Surrogate-model predictions

1. 4H-SiC, Mo interstitial migration, net charge +4: ML-r2SCAN meta-GGA migration barrier 2.69 eV
2. monoclinic HfO2, vanadium interstitial migration, doubly positive: ML-estimated r2SCAN meta-GGA migration barrier 2.87 eV
3. zinc blende ZnTe, Cr interstitial migration, singly positive: estimated r2SCAN meta-GGA migration barrier 0.51 eV